ML estimates for known or invented materials

| compound | symmetry | system | theory | remark | result |
|---|---|---|---|---|---|
| Ag₂SeO₄(001) on a MoSe₂(0001) substrate | - | - | ML-r2SCAN+rVV10 | this method failed a lab check | W_sep 0.40 J/m^2 |
| InSiTe3 | P-31m | C on Te's site | ML-r2SCAN+rVV10 with HSE06 band edges | further charges may be stable | (-/0) thermodynamic transition level above the valence band edge 0.37 eV |
| Cd₆SiSb₁₀S₆ | C2/m | (111) slab, from the bulk band edges | ML-r2SCAN+rVV10 | - | ionization potential (IP) 4.75 eV |
| Zn₆Cd₆Te₉SO₂ | I4̄m2 | - | ML-HSEsol | - | high-frequency relative permittivity 7.00 |
| Sr4HfN4 | P-1 | - | ML-r2SCAN | - | r2SCAN-BTE orientationally averaged lattice thermal conductivity at 300 K in the isotopically pure limit 3.05 W/(m K) |
| K3USn2Se6 | C2/m | (100) surface | ML-r2SCAN+rVV10 | - | ionization potential (IP) 4.10 eV |
| InₓGa₁₋ₓAs (x = 0.1875)/In₀.₄₃₇₅Al₀.₅₆₂₅As₀.₁₈₇₅P₀.₈₁₂₅ interface, coherently strained to (001)-oriented GaP₀.₈₇₅Sb₀.₁₂₅ | - | - | ML-HSE06 + spin-orbit coupling | this method failed a lab check | barrier height for holes going from In₀.₁₈₇₅Ga₀.₈₁₂₅As to In₀.₄₃₇₅Al₀.₅₆₂₅As₀.₁₈₇₅P₀.₈₁₂₅ 0.77 eV |
| TaB(010)/Ba₂ZnN₂(001) interface | - | - | ML-r2SCAN+rVV10 with HSE06 band edges | this method failed a lab check | n-type Schottky barrier height 0.20 eV |
| Sr₂NI(0001) on top of cubic C(100) | - | - | ML-r2SCAN+rVV10 with HSE06 band edges | - | barrier height for holes going from Sr₂NI to C 0.30 eV |
| amorphous silicon-arsenic-tellurium-selenium (12 at.% Si, 37 at.% As, 15 at.% Te and 36 at.% Se) | - | - | ML-r2SCAN+D3 | a learned potential made the glass | estimated gap without tail states 1.56 eV |
| BiInS₂ | R3̄m | - | ML-r2SCAN+rVV10, from the Fermi surface | - | average plasma frequency ωp 3.97 eV |
| interface between Sc(0001) and BN(0001) (layered boron nitride type) | - | - | ML-r2SCAN+rVV10 | this method failed a lab check | W_sep 0.75 J/m^2 |